{"formula": "BaSrZn4As4", "sg": "Pa-3, #205", "case": "(1 0 0) slab", "xc": "ML-DFT-r2SCAN", "ionization energy [eV]": 3.55}
{"formula": "C8H2Mn2O6", "sg": "R-3, #148", "case": "(01-12) slab", "xc": "ML-r2SCAN+U+rVV10", "ionization energy [eV]": 5.45}
{"formula": "lead aluminate (PbAl2O4)", "sg": "Pnma, #62", "case": "(1 0 0) slab", "xc": "ML-DFT-r2SCAN", "ionization energy [eV]": 4.89}
{"formula": "In3AsS3", "sg": "Cm, #8", "case": "(1 3 0) slab", "xc": "ML-DFT-r2SCAN", "ionization energy [eV]": 5.97}
{"formula": "ZnMnF6", "sg": "R-3, #148", "case": "(0001) slab", "xc": "ML-r2SCAN+rVV10", "ionization energy [eV]": 9.73}
{"formula": "Al6O3N4", "sg": "P63/m", "case": "(0001) surface", "xc": "ML-DFT-r2SCAN", "ionization energy [eV]": 5.61}
{"formula": "GeTaO4", "sg": "Imma, #74", "case": "(1 1 0) slab", "xc": "ML-r2SCAN+U", "ionization energy [eV]": 6.82}
{"formula": "K3TlY2O6", "sg": "C2/m, #12", "case": "(1 1 -1) slab", "xc": "ML-DFT-r2SCAN", "ionization energy [eV]": 3.89}
{"formula": "LaZnAl11O19", "sg": "P63mc", "case": "(10-10) surface", "xc": "ML-DFT-r2SCAN", "ionization energy [eV]": 6.05}
{"formula": "ZnAl2SiAs4", "sg": "I-42m, #121", "case": "(1 0 2) slab", "xc": "ML-DFT-r2SCAN", "ionization energy [eV]": 5.41}
{"formula": "AgBiSnS4", "sg": "P4/nnc, #126", "case": "(1 1 0) slab", "xc": "ML-r2SCAN+rVV10", "ionization energy [eV]": 5.65}
{"formula": "Cr3Sb(PO4)4", "sg": "Pm, #6", "case": "(1 1 2) slab", "xc": "ML-r2SCAN+U", "ionization energy [eV]": 6.94}
{"formula": "Ca2NiIrO6", "sg": "C2/m, #12", "case": "(2 0 -1) slab", "xc": "ML-r2SCAN+U", "ionization energy [eV]": 4.77}
{"formula": "Ag3VCl2F6", "sg": "C2/m", "case": "(010) surface", "xc": "ML-DFT-r2SCAN", "ionization energy [eV]": 6.87}
{"formula": "Sc2WN4", "sg": "Fddd", "case": "(010) surface", "xc": "ML-DFT-r2SCAN", "ionization energy [eV]": 5.27}
{"formula": "Na4GaRh3S8", "sg": "R-3m", "case": "(0001) surface", "xc": "ML-r2SCAN+D4", "ionization energy [eV]": 2.43}